Machine-learning estimates, not calculations

1. rhombohedral perovskite LaAlO3, defect pair of the lanthanum vacancy and zirconium incorporated on the aluminum sublattice: estimated HSE06 hybrid DFT binding energy (positive if they attract) (Zr_Al(+1) + v_La(+1) → Zr_Al–v_La(+2)) 0.21 eV
2. monoclinic HfO2 (P21/c), Br on O's site next to interstitial Li: ML-predicted HSE06 hybrid DFT binding energy (positive if they attract) (Fermi level at mid-gap) -0.03 eV
3. bixbyite In2O3 (Ia-3), defect pair of lithium in an interstitial position and arsenic incorporated on the indium sublattice: estimated HSE06 hybrid DFT binding energy (positive if they attract) (As_In(+2) + Li_i(+1) → As_In–Li_i(+3)) -0.34 eV
4. cubic Sc2O3 (Ia-3), defect pair of selenium incorporated on the oxygen sublattice and hafnium incorporated on the scandium sublattice: ML-HSE06 hybrid DFT binding energy (positive if they attract) (Hf_Sc(+1) + Se_O(0) → Hf_Sc–Se_O(+1)) 0.1 eV
5. monoclinic ZrO2 (P21/c), defect pair of silicon incorporated on the zirconium sublattice and sulfur incorporated on the oxygen sublattice: ML-HSE06 hybrid DFT binding energy (positive if they attract) (S_O(+2) + Si_Zr(0) → S_O–Si_Zr(+2)) 1.89 eV
6. 4H-SiC (P63mc), defect pair of titanium incorporated on the silicon sublattice and gallium incorporated on the carbon sublattice: ML-HSE06 hybrid DFT binding energy (positive if they attract) (Ga_C(0) + Ti_Si(0) → Ga_C–Ti_Si(0)) 0.62 eV
7. alpha-Al2O3, defect pair of niobium incorporated on the aluminum sublattice and indium incorporated on the aluminum sublattice: surrogate HSE06 hybrid DFT binding energy (positive if they attract) (In_Al(0) + Nb_Al(-2) → In_Al–Nb_Al(-2)) 0.86 eV
8. CuAu-type InGaAs2, defect pair of phosphorus incorporated on the arsenic sublattice and chlorine incorporated on the arsenic sublattice, chemically ordered alloy: estimated HSE06 hybrid DFT binding energy (positive if they attract) (Fermi level at the valence band's top) 0.03 eV
9. AlAs, defect pair of tantalum incorporated on the aluminum sublattice and nickel incorporated on the aluminum sublattice: estimated HSE06 hybrid DFT binding energy (positive if they attract) (Ni_Al(-1) + Ta_Al(+2) → Ni_Al–Ta_Al(+1)) 0.65 eV
10. β-Ga2O3, defect pair of copper in an interstitial position and sulfur incorporated on the oxygen sublattice: ML-predicted HSE06 hybrid DFT binding energy (positive if they attract) (between neutral defects) 0.34 eV
11. 2H-WS2 (P63/mmc), interstitial Cl next to interstitial Mn: surrogate HSE06 hybrid DFT binding energy (positive if they attract) (between neutral defects) 1.09 eV
12. hexagonal BN, defect pair of copper in an interstitial position and carbon incorporated on the nitrogen sublattice: ML-HSE06 hybrid DFT binding energy (positive if they attract) (C_N(-1) + Cu_i(+1) → C_N–Cu_i(0)) 2.06 eV
13. GaP, defect pair of oxygen in an interstitial position and zinc incorporated on the gallium sublattice: ML-predicted HSE06 hybrid DFT binding energy (positive if they attract) (Fermi level at the conduction band's bottom) 0.03 eV
14. wurtzite GaN (P63mc), As on N's site next to F on N's site: ML-HSE06 hybrid DFT binding energy (positive if they attract) (As_N(0) + F_N(+2) → As_N–F_N(+2)) 0.21 eV
15. AlN, defect pair of vanadium in an interstitial position and beryllium incorporated on the aluminum sublattice: ML-estimated HSE06 hybrid DFT binding energy (positive if they attract) (Be_Al(-1) + vanadium_i(0) → Be_Al–vanadium_i(-1)) 0.65 eV
16. HfZrO4 (Pc), defect pair of magnesium incorporated on the zirconium sublattice and calcium incorporated on the hafnium sublattice, chemically ordered alloy: surrogate HSE06 hybrid DFT binding energy (positive if they attract) (between neutral defects) 1.3 eV